These calculated values have been blurred a little, so none is exact

[approximate HSE06] wurtzite GaN, Li on Ga's site next to Mg on Ga's site: thermodynamic charge transition level (-2/-3) from the valence band = 2.16 eV
[approximate HSE06] α-quartz SiO2 [P3221], Sn_Si-F_i pair (remark: Sn_Si–F_i can rearrange into a lower defect): location of ε(0/-1) above the valence band edge = 1.65 eV
[approximate HSE06] 3C-SiC, complex of Al replacing a Si atom and an Al_Si substitution: thermodynamic charge transition level (0/-1) from the valence band = 0.12 eV
[approximate HSE06] ZB GaAs, nitrogen on the arsenic site next to nitrogen in place of one arsenic atom (remark: at or just beyond a band edge in HSE06): E(0/-2) − E_VBM = 1.51 eV
[approximate HSE06] α-Al2O3, nearest-neighbour configuration of the Si_Al substitutional defect and La occupying one Al site: (+2/+1) level measured from the valence band maximum = 0.19 eV
[approximate HSE06] polar orthorhombic HfO2 [Pca21], interstitial O next to interstitial O: transition level above valence band (0/-2) = 1.75 eV
[approximate HSE06] InGaZnO4 [P2/m], nearest-neighbor pair of a Ga vacancy and substitutional W on the In sublattice, an ordered alloy (remark: W_In–v_Ga can rearrange into a lower defect): transition level above valence band (+2/+1) = 0.62 eV
[approximate HSE06] diamond cubic Si, Si interstitial beside Au at a Si site (remark: Au_Si–Si_i(+1) has rearranged away from the named sites): E(+1/-1) − E_VBM = 1.32 eV
[approximate HSE06] wurtzite AlN, B_Al-V_N complex (remark: B_Al–v_N(-3) can rearrange into a lower defect; B_Al–v_N can rearrange into a lower defect): ε(-1/-3) above the valence band maximum = 5.48 eV
[approximate HSE06] hafnon, HfSiO4, substitutional P on the Si site immediately neighbouring Y occupying one Hf site: location of ε(+1/0) above the valence band edge = 0.71 eV
[approximate HSE06] bixbyite In2O3, missing O atom: transition level above valence band (+2/+1) = 2.31 eV
[approximate HSE06] Hf0.5Zr0.5O2 in hafnia's polar orthorhombic form, with Hf and Zr in alternate (001) planes, nearest-neighbour configuration of Sr on the Hf sublattice and N on the O sublattice: ε(0/-1) above the valence band maximum = 2.25 eV
[approximate HSE06] diamond-cubic Ge, Ga on Ge's site next to S on Ge's site: (0/-1) level measured from the valence band maximum = 0.6 eV
[approximate HSE06] wurtzite ZnO, Ag on the Zn site paired with a S atom occupying an O site: ε(+3/0) referenced to the valence band edge = 0.99 eV
[approximate HSE06] hexagonal La2O3 [P-3m1], vacant oxygen site next to a V_O vacancy: ε(-2/-3) − E_V = 4.94 eV
[approximate HSE06] C [Fd-3m], complex of the C_i defect and a single H interstitial at nearest-neighbour separation: thermodynamic charge transition level (+1/0) from the valence band = 1.26 eV